# Machine-learning estimates (not simulated directly)

Crystal & Symmetry & System & Theory & Work function [eV] \\
\hline
TiPtSi & Pnma, #62 & (100) surface & ML-r2SCAN & 3.10 \\
Pt2IrO6 & P21/c & (011) surface & ML-PBEsol & 6.42 \\
Ba2Cu2Al & Immm, #71 & (112) surface & ML-r2SCAN & 2.54 \\
Ti24VC10 & Immm, #71 & (130) surface & ML-r2SCAN & 3.66 \\